| Compound | Theory | Remark | EWF [eV] |
|---|---|---|---|
| crystalline Hf3TaC4 on amorphous ZrO2 | ML-r2SCAN | a learned potential made the glass; this method failed a lab check | 4.00 |
| LuSr deposited on amorphous ZrO2 | ML-r2SCAN | a learned potential made the glass; this method failed a lab check | 3.54 |
| crystalline Ni3Ir on amorphous Al2O3 with 7 O/nm² between them | ML-r2SCAN | a learned potential made the glass; this method failed a lab check | 6.27 |
| crystalline Hf3MoN4 deposited on amorphous HfO2 | ML-r2SCAN | a learned potential made the glass; this method failed a lab check | 3.70 |
| TiZn deposited on amorphous SiO2 | ML-r2SCAN | a learned potential made the glass; this method failed a lab check | 3.97 |
| W3Si deposited on amorphous Al2O3 | ML-r2SCAN | a learned potential made the glass; this method failed a lab check | 4.15 |
| crystalline Ta3TiN4 on amorphous Al2O3 with 2 O/nm² between them | ML-r2SCAN | a learned potential made the glass; this method failed a lab check | 5.03 |
| crystalline Zr3TaN4 deposited on amorphous Al2O3, with 7 O/nm² at the interface | ML-r2SCAN | a learned potential made the glass; this method failed a lab check | 4.71 |
| largely disordered Pb3Ni deposited on amorphous ZrO2 | ML-r2SCAN | a learned potential made the glass; this method failed a lab check | 4.09 |
| crystalline Mo3Cd deposited on amorphous ZrO2 | ML-r2SCAN | a learned potential made the glass; this method failed a lab check | 3.91 |
| crystalline IrAlN2 deposited on amorphous Al2O3, with 7 O/nm² at the interface | ML-r2SCAN | a learned potential made the glass; this method failed a lab check | 5.40 |
| crystalline PdLa deposited on amorphous Al2O3, with 4.5 O/nm² at the interface | ML-r2SCAN | a learned potential made the glass; this method failed a lab check | 3.37 |
| AlCd on amorphous HfO2 | ML-r2SCAN | a learned potential made the glass; this method failed a lab check | 3.47 |
| largely disordered Al3Ir on amorphous Al2O3 with 4.5 O/nm² between them | ML-r2SCAN | a learned potential made the glass; this method failed a lab check | 3.58 |
| V3Ru deposited on amorphous HfSiO4 | ML-r2SCAN | a learned potential made the glass; this method failed a lab check | 4.16 |
| crystalline CaTiN2 deposited on amorphous Al2O3, with 2 O/nm² at the interface | ML-r2SCAN | a learned potential made the glass; this method failed a lab check | 4.01 |